| formula | symmetry | functional | result |
|---|---|---|---|
| Cs5GeP3 | Pnma, #62 | ML-r2SCAN and r2SCAN+rVV10 | clamped-ion dielectric permittivity ε(∞) 5.63 |
| Na3CaThBr8Cl | P1 | ML-r2SCAN and r2SCAN+rVV10 | clamped-ion dielectric permittivity ε(∞) 3.03 |
| BaFeAcTiO6 | F-43m, #216 | ML-PBE0 | clamped-ion dielectric permittivity ε(∞) 5.29 |
| Ba3SrO4 | Cmmm, #65 | ML-r2SCAN and PBEsol+U | clamped-ion dielectric permittivity ε(∞) 4.24 |
| Rb3Sb(O2)4 | I-42m, #121 | ML-r²SCAN | clamped-ion dielectric permittivity ε(∞) 2.58 |
| BaTeF6 | P21 | ML-r²SCAN | high-frequency dielectric constant ε∞ (r2SCAN) 2.50 |
| NaTlTa2O7 | Imma | ML-PBEsol+U | clamped-ion dielectric permittivity ε(∞) 5.89 |
| NaBaScMoO6 | F-43m, #216 | ML-HSE06 | clamped-ion dielectric permittivity ε(∞) 4.69 |
| CsAl2Ti2F15 | R-3c, #167 | ML-HSE06 | clamped-ion dielectric permittivity ε(∞) 2.07 |
| Rb2TeS2 | Cmc21, #36 | ML-HSE06 | clamped-ion dielectric permittivity ε(∞) 4.79 |
| Zr3SnO8 | P1, #1 | ML-r²SCAN | clamped-ion dielectric permittivity ε(∞) 4.74 |
| Mo2SeS3 | P-6m2, #187 | ML-r2SCAN and r2SCAN+rVV10 | clamped-ion dielectric permittivity ε(∞) 12.2 |